Surrogate-model predictions

According to surrogate r²SCAN+rVV10, PdCoO2(0001) grown on Li2Se(111) (remark: this method failed a lab check: work of separation) has a work of separation of 1.66 J/m².